According to ML-DFT-HSE06, Moᵢ in InMoO₄(O₂) [P2₁/c] (remark: further charges may be stable) has an E(+1/0) - E_VBM of 3.0 eV.
At the ML-r²SCAN+rVV10 level, the K₃YBi₂Te₆ (601) surface [C2/m] shows an ionization energy of 4.8 eV.
According to ML-DFT-r2SCAN, Si₃Sb₄O₁₂ [I4̄3d] has an ion-clamped dielectric constant of 3.6.
According to ML-r²SCAN+rVV10 with HSE06 band edges, Tl(0001) bonded to Hf-terminated SrHfO₃(101) (orthorhombic perovskite type) has an n-type Schottky barrier height of 2.4 eV.